# Learned estimates of DFT results for real and hypothetical materials (not simulated directly)

Q: What does ML-DFT (r2SCAN) give for Zr4InAlN2 in P-6m2?
A: The avg. Im ε_inter for λ from 800 to 2500 nm is 28.3.

Q: What does ML-DFT (r2SCAN) give for V4Ga3Si in I4/mmm?
A: The avg. Im ε_inter for λ from 800 to 2500 nm is 29.8.

Task: estimate the ML-DFT (r2SCAN) result for strontium magnesium rhodium silicide (Sr2MgRh4Si3) in P-4m2, No. 115.
Answer: avg. Im ε_inter for λ from 800 to 2500 nm 37.1

Q: What does ML-DFT (r2SCAN) give for strontium ruthenium palladium silicide (Sr2RuPdSi2) in P-4m2, No. 115?
A: The avg. Im ε_inter for λ from 800 to 2500 nm is 21.2.

Task: estimate the ML-DFT (r2SCAN) result for barium palladium lead germanide (BaPdPb2Ge) in I4mm, No. 107.
Answer: avg. Im ε_inter for λ from 800 to 2500 nm 29.6

Q: What does ML-DFT (r2SCAN) give for LaMg2AuSn intermetallic in I4mm, No. 107?
A: The avg. Im ε_inter for λ from 800 to 2500 nm is 29.8.

Q: What does ML-DFT (r2SCAN) give for Ra5Co8Bi4Sb6Ru12 in R-3m, No. 166?
A: The avg. Im ε_inter for λ from 800 to 2500 nm is 29.3.

Q: What does ML-DFT (r2SCAN) give for MnTa2Ir9 intermetallic in P4/mmm, No. 123?
A: The avg. Im ε_inter for λ from 800 to 2500 nm is 40.6.